Q: What does ML-r2SCAN+rVV10 give for cadmium(0001) in contact with baryte-type barium sulfate (001) (remark: this method failed a lab check)?
A: The work of interfacial separation per unit area is 0.3 J m⁻².

Task: estimate the ML-r2SCAN+rVV10 result for Re(0001) on V-ended VB2(0001) (aluminium diboride structure) (remark: this method failed a lab check).
Answer: work of interfacial separation per unit area 5.9 J m⁻²

Q: What does ML-r2SCAN+rVV10 give for sodium(110) in contact with Si-terminated X1 oxyorthosilicate-type lanthanum oxyorthosilicate (010) (remark: this method failed a lab check)?
A: The work of interfacial separation per unit area is 0.5 J m⁻².

Q: What does ML-r2SCAN+rVV10 give for scandium(0001) in contact with tantalum nitride (001) (rock salt type) (remark: this method failed a lab check)?
A: The work of interfacial separation per unit area is 3.4 J m⁻².